Crystal & Method & Remark & Mass density ρ$_m$ [g/cc] \\
\hline
TiAlP amorphous alloy (atomic ratio Ti:Al:P = 59:26:15) & ML-r2SCAN meta-GGA & a learned potential made the glass & 4.1 \\
amorphous Mo37Hf34In29 oxide & ML-r2SCAN+rVV10 & a learned potential made the glass & 6.9 \\
a-Hf–Sr–Sc–O–N (27.7 at.% Hf, 6.1 at.% Sr, 4.2 at.% Sc, 50.9 at.% O and 11.2 at.% N) & ML-r2SCAN+rVV10 & a learned potential made the glass & 8.2 \\
a-ZrGeN (atomic ratio Zr:Ge:N = 78:8:14) & ML-r2SCAN meta-GGA & a learned potential made the glass & 6.5 \\
BaB amorphous alloy (atomic ratio Ba:B = 71:29) & ML-r2SCAN meta-GGA & a learned potential made the glass & 4.3 \\
a-HfLaSe (atomic ratio Hf:La:Se = 38:4:58) & ML-r2SCAN+rVV10 & a learned potential made the glass & 8.7 \\
amorphous Mg52Ni48 oxide & ML-r2SCAN+rVV10 & a learned potential made the glass & 4.2 \\
amorphous B58Y23Si19 oxide & ML-r2SCAN+rVV10 & a learned potential made the glass & 3.0 \\
amorphous Cu46Sn43La11 oxide & ML-r2SCAN+rVV10 & a learned potential made the glass & 6.3 \\
amorphous Au78Bi22 oxide & ML-r2SCAN+rVV10 & a learned potential made the glass & 9.1 \\
amorphous Zr64Hf36 oxynitride with 35% N & ML-r2SCAN+rVV10 & a learned potential made the glass & 7.2 \\
a-Ga$_{30.8}$Si$_{7.7}$O$_{61.5}$ & ML-r2SCAN+rVV10 & a learned potential made the glass & 4.5 \\
a-FeZrTe (atomic ratio Fe:Zr:Te = 50:19:31) & ML-r2SCAN meta-GGA & a learned potential made the glass & 6.8 \\
a-Si$_{19.7}$K$_{18}$P$_3$Na$_{2.1}$O$_{57.1}$ & ML-r2SCAN+rVV10 & a learned potential made the glass & 2.4 \\
amorphous W65Zr35 oxide & ML-r2SCAN+rVV10 & a learned potential made the glass & 5.4 \\
amorphous Ge36In4S43As17 & ML-r2SCAN+rVV10 & a learned potential made the glass & 3.9 \\